# Output of a DFT surrogate for materials that may not exist (not simulated directly)

crystal	theory	remark	result
Si₀.₆₂₅Ge₀.₃₇₅/Si₀.₁₈₇₅Ge₀.₈₁₂₅ interface, strained to Si₀.₂₅Ge₀.₇₅ (001)	ML-HSE06 + spin-orbit coupling	this method failed a lab check	conduction band discontinuity ΔE_c (positive if higher in Si₀.₁₈₇₅Ge₀.₈₁₂₅) 0.43 eV
Al₀.₆₂₅Ga₀.₃₇₅As₀.₈₇₅Sb₀.₁₂₅/Hg₀.₁₈₇₅Cd₀.₆₈₇₅Mg₀.₁₂₅S₀.₈₇₅Se₀.₁₂₅ interface, strained to InP (001)	ML-HSE06 + spin-orbit coupling	this method failed a lab check	conduction band discontinuity ΔE_c (positive if higher in Hg₀.₁₈₇₅Cd₀.₆₈₇₅Mg₀.₁₂₅S₀.₈₇₅Se₀.₁₂₅) -0.93 eV